Estimates, from a fitted model

# ML-estimated zero-frequency dielectric constant; ML-estimated formation energy [eV atom⁻¹]; ML-estimated bulk modulus [GPa]; ML-estimated Debye temperature θ_D [K]
NiO$_{3}$Zr 16 -2.72 185 559
Er$_{2}$Ge$_{4}$MnS$_{12}$ 11 -1.01 44.3 266
I$_{0.9}$F$_{0.1}$ 5.9 -0.20 9.0 104
AlGaInP$_{3}$ 11 -0.54 80 394
MnO$_{9}$Sr$_{3}$Ta$_{2}$ 31 -3.18 148 412
ScNi2TaO6 16 -2.56 192 527
CaHfGeSe5 22 -1.21 38.7 214
CaTi3SnO8 74 -3.04 108 465